As2S3 in P21/c; ML-r²SCAN+rVV10 and r²SCAN; electron polaron binding energy E_p: 27 meV
KHgF3 in Pm-3m; ML-r2SCAN; electron polaron binding energy E_p: 134 meV
Sr5P2Te2 in Ima2; ML-r²SCAN+rVV10 and r²SCAN; electron polaron binding energy E_p: 34 meV
RbSbO3 in R-3; ML-r2SCAN; electron polaron binding energy E_p: 118 meV
RbNa2BO3 in Pmmn; ML-r2SCAN; electron polaron binding energy E_p: 156 meV
Ba2Cu2ZrS5 in C2/m; ML-r2SCAN; electron polaron binding energy E_p: 45 meV
LaInSeO6 in P312; ML-r2SCAN; electron polaron binding energy E_p: 138 meV
Sr2ZnSnS5 in Cmc21; ML-r²SCAN+rVV10 and r²SCAN; electron polaron binding energy E_p: 40 meV
BaGd9Al5Si2O26 in C2/c; ML-r2SCAN; electron polaron binding energy E_p: 336 meV
Dy(OH)2Br in P21/m; ML-r²SCAN+rVV10 and r²SCAN; electron polaron binding energy E_p: 146 meV
AmSiBO5 in P31; ML-r2SCAN; electron polaron binding energy E_p: 271 meV
SrB6C in Amm2; ML-r2SCAN; electron polaron binding energy E_p: 19 meV
Ti3InScN6 in R3m; ML-r2SCAN; electron polaron binding energy E_p: 77 meV
YScV2O8 in Pnma; ML-r²SCAN+rVV10 and r²SCAN; electron polaron binding energy E_p: 232 meV
Lu3Y5O12 in P1; ML-r2SCAN; electron polaron binding energy E_p: 135 meV
Na3Ca7Be7TcPt7O32 in Cc; ML-r2SCAN; electron polaron binding energy E_p: 166 meV